Estimates for ideal, clean interfaces

{"formula": "face-centered cubic Pb(100)/tetragonal AlInAs2(100) [zincblende (110)] junction", "xc": "estimated r2SCAN+rVV10", "remark": "this method failed a lab check: work of separation", "work of separation per unit area [J m-2]": 0.7}
{"formula": "I4/mmm Pt2Si(101) on Pm-3m HoTl(111)", "xc": "estimated r2SCAN+rVV10", "work of separation per unit area [J m-2]": 2.99}
{"formula": "P63/mmc BaNiO3(11-20) on P42/mcm AgTaF6(001)", "xc": "estimated r2SCAN+rVV10", "work of separation per unit area [J m-2]": 0.98}
{"formula": "P63/m Nb3S4(10-10) on Fm-3m SrF2(111)", "xc": "estimated r2SCAN+rVV10", "remark": "this method failed a lab check: work of separation", "work of separation per unit area [J m-2]": 0.83}
{"formula": "bcc Cr(110)/cubic MgPd(110) junction", "xc": "estimated r2SCAN+rVV10", "work of separation per unit area [J m-2]": 3.03}
{"formula": "cubic Cu3Au(111)/orthorhombic BaCO3(100) junction", "xc": "estimated r2SCAN+rVV10", "remark": "this method failed a lab check: work of separation", "work of separation per unit area [J m-2]": 0.71}
{"formula": "I4/mmm Pt2Si(100) on I-42m Cu2CdSnS4(001)", "xc": "estimated r2SCAN+rVV10", "remark": "this method failed a lab check: work of separation", "work of separation per unit area [J m-2]": 0.93}
{"formula": "Pm-3m Sc3InN(110) on P4/nmm HfSiS(001)", "xc": "estimated r2SCAN+rVV10", "work of separation per unit area [J m-2]": 1.37}
{"formula": "hexagonal WN(0001)/NaCl-type KI(100) junction", "xc": "estimated r2SCAN+rVV10", "remark": "this method failed a lab check: work of separation", "work of separation per unit area [J m-2]": 0.71}
{"formula": "cubic LaPt2(110)/C11b TaNi2(001) junction", "xc": "estimated r2SCAN+rVV10", "work of separation per unit area [J m-2]": 3.66}
{"formula": "hexagonal TiB2(10-12)/orthorhombic V3B4(001) junction", "xc": "estimated r2SCAN+rVV10", "work of separation per unit area [J m-2]": 5.48}
{"formula": "cubic Ir3Ge7(100)/cubic ZnS(100) junction", "xc": "estimated r2SCAN+rVV10", "remark": "this method failed a lab check: work of separation", "work of separation per unit area [J m-2]": 1.07}
{"formula": "orthorhombic ScSi(001)/TiO2(112) (I41/amd) junction", "xc": "estimated r2SCAN+rVV10", "remark": "this method failed a lab check: work of separation", "work of separation per unit area [J m-2]": 1.54}
{"formula": "Rh(001) on top of Ti-terminated 211 MAX-type Ti2GaC(0001)", "xc": "estimated r2SCAN+rVV10", "remark": "this method has passed no lab check, and failed one on pairs that react", "interface separation energy [J m-2]": 6.4}
{"formula": "tetragonal Hf5Te4(110)/cubic TlBr(110) junction", "xc": "estimated r2SCAN+rVV10", "remark": "this method failed a lab check: work of separation", "work of separation per unit area [J m-2]": 0.59}
{"formula": "Ibam V6Si5(010) on Fd-3m ScNi2(100)", "xc": "estimated r2SCAN+rVV10", "work of separation per unit area [J m-2]": 3.99}
{"formula": "ReO3-type UO3(100)/tetragonal Pb2ZrTiO6(110) [perovskite (100)] junction", "xc": "estimated r2SCAN+rVV10", "work of separation per unit area [J m-2]": 1.13}
{"formula": "tetragonal Pt2Si(101)/hexagonal NiSb(10-11) junction", "xc": "estimated r2SCAN+rVV10", "work of separation per unit area [J m-2]": 2.44}
{"formula": "orthorhombic Mo2C(010)/α-Ti3AlC2(0001) junction", "xc": "estimated r2SCAN+rVV10", "work of separation per unit area [J m-2]": 4.66}
{"formula": "rhombohedral RbNdS2(10-14)/monoclinic Ga2O3(100) junction", "xc": "estimated r2SCAN+rVV10", "work of separation per unit area [J m-2]": 0.6}
{"formula": "tetragonal YB4(100)/hexagonal NbN(10-12) junction", "xc": "estimated r2SCAN+rVV10", "work of separation per unit area [J m-2]": 2.75}
{"formula": "rhombohedral Ti5Al2C3(0001)/B2 LiTl(100) junction", "xc": "estimated r2SCAN+rVV10", "work of separation per unit area [J m-2]": 2.57}
{"formula": "hexagonal Be(0001)/orthorhombic Ba2In2O5(100) junction", "xc": "estimated r2SCAN+rVV10", "remark": "this method failed a lab check: work of separation", "work of separation per unit area [J m-2]": 2.74}
{"formula": "Fm-3m TaN(100) on I4/mcm CoSn2(100)", "xc": "estimated r2SCAN+rVV10", "work of separation per unit area [J m-2]": 1.47}
{"formula": "TiSi2(111) (Fddd)/trigonal BaMg2Bi2(10-11) junction", "xc": "estimated r2SCAN+rVV10", "remark": "this method failed a lab check: work of separation", "work of separation per unit area [J m-2]": 0.96}
{"formula": "rhombohedral Al2O3(0001)/zinc-blende AgI(111)A junction", "xc": "estimated r2SCAN+rVV10", "work of separation per unit area [J m-2]": 0.72}
{"formula": "Pm-3m NiAl(110) on F-43m GaAs(111)B", "xc": "estimated r2SCAN+rVV10", "remark": "this method failed a lab check: work of separation", "work of separation per unit area [J m-2]": 1.46}
{"formula": "P42/mnm TaO2(100) on I-42d ZnCN2(110)", "xc": "estimated r2SCAN+rVV10", "remark": "this method failed a lab check: work of separation", "work of separation per unit area [J m-2]": 0.96}
{"formula": "Cmcm TiSi2(021) on Fm-3m CoSi2(110)", "xc": "estimated r2SCAN+rVV10", "work of separation per unit area [J m-2]": 3.06}
{"formula": "fcc Cu(110)/Fe2P-type Pd2Si(11-21) junction", "xc": "estimated r2SCAN+rVV10", "work of separation per unit area [J m-2]": 2.93}
{"formula": "cubic LaTe(100)/cubic SrMg(110) junction", "xc": "estimated r2SCAN+rVV10", "work of separation per unit area [J m-2]": 0.79}
{"formula": "face-centered cubic Pt(110)/CuAu-type NbIr(101) junction", "xc": "estimated r2SCAN+rVV10", "work of separation per unit area [J m-2]": 4.83}